Bi5Cd2Zr3K3 (#227) by ML-r2SCAN -> ε″ (interband, 2 eV) 11.0
ordered BiSb1.5P1.5 (#12) by ML-r2SCAN+rVV10 -> ε″ (interband, 2 eV) 31.3
Mo6Fe2Cd3C6 (#136) by ML-r2SCAN -> ε″ (interband, 2 eV) 22.3
Au4Cu2YLaLi4 (#187) by ML-r2SCAN -> ε″ (interband, 2 eV) 9.3
SrAuLa2 (Cmcm) by ML-r2SCAN -> ε″ (interband, 2 eV) 14.9
VAl6Sb (P4/mmm) by ML-r2SCAN -> ε″ (interband, 2 eV) 43.1
Mn2PdY (#148) by ML-r2SCAN+rVV10 -> ε″ (interband, 2 eV) 16.7
Y4Mg7Sr6 (C2/m) by ML-r2SCAN -> ε″ (interband, 2 eV) 9.9